Rough figures, taken from calculations and perturbed at random

monoclinic hafnia in P2₁/c, defect pair of a Zr dopant on a Hf site and a Zr dopant on a Hf site / approximate DFT-HSE06 / association energy (positive if bound) for EF at the CBM: 0.1 eV